Estimates, from a fitted model

# ML-estimated fundamental gap [electron-volts]; ML-estimated rigidity [GPa]
Nd2CoSnO6 2.44 69
AgHgAsSe3 (Cc) 1.42 12.3
H2Ti5.2Zr0.8S13 0.83 25.6
CsYZnH6S6 3.47 10.3
LaLu0.95Y0.05O3 5.60 76
Tb0.53CeDy0.47S3 1.21 35.9
NaSn6Ge6BiS20 1.97 14.7
AgSbSe4 (P21/m) 1.09 13.6
Ca2CdSb0.2P1.8 1.73 33.2
Pb3Se4 0.51 15.5
Cs1.25Rb0.75NbAgS4 2.58 8.0
KBiH2I4O13 3.35 16.0
Ga0.796In0.204As0.08P0.92 2.15 47.5
Al0.98Cd0.01Sb0.99Te0.02 1.67 29.7
Rb2Re3S3O16 1.79 20.3
NdSrAsO 1.69 40.7